1. Nb2MnRh3 in Cmmm: ML-DFT (r2SCAN) formation energy per atom -0.43 eV per atom
2. Fe3ZnPt4 in Pmma: ML-DFT (r2SCAN) plasma energy 5.03 eV
3. Mn2Bi in Cmcm: ML-DFT (r2SCAN) compression modulus 39.4 GPa
4. LiCa2AgB2S6 in P21/c: ML-hybrid DFT (HSE06) formation energy per atom -1.19 eV per atom
5. Rh2O3 in R3, (0001) surface, from the bulk band edges: ML-r2SCAN+rVV10 ionization potential (IP) 5.39 eV
6. nickel(II) dichromate (NiCr2O7) in P21, oxygen vacancy (V_O) diffusion, ion charge: -2, path: the easiest: ML-r2SCAN+U on a learned potential's paths activation energy for migration 0.85 eV
7. amorphous Hf79Al14Zr7 oxide: ML-r2SCAN with HSE06's shift (remark: a learned potential made the glass; this method failed a lab check) estimated E_g (Tauc) 5.46 eV
8. Ra3In2P4 in C2/c, indium-on-radium antisite defect (In_Ra): ML-hybrid DFT (HSE06) (remark: further charges may be stable) E(+/0) - E_VBM 0.74 eV
9. NpAl2 in Fd-3m, (211) surface plane: ML-DFT (r2SCAN) WF 3.59 eV
10. BaPd2Si2 in C2/m: ML-DFT (r2SCAN) shear modulus 29.7 GPa
11. Y3Sc2Ru2 in C2/m, (010) surface plane: ML-DFT (r2SCAN) ΔE_S* (r2SCAN) -3.78 eV
12. PdSbTe in P21/c, Pd and Te on each other's sites, charge: 0: ML-DFT (r2SCAN) formation energy of a pair of neighbouring anti-site defects 2.28 eV